According to ML-DD-RSH-CAM, tungsten substituting for niobium (WNb) in niobium(V) oxynitride (No. 61) (remark: further charges may be stable) has a (0/-1) acceptor level above the valence band of 2.78 eV.
According to ML-DD-RSH-CAM, nitrogen substituting for oxygen (NO) in AgAsO6Te (No. 163) (remark: further charges may be stable) has a (0/-1) acceptor level above the valence band of 2.17 eV.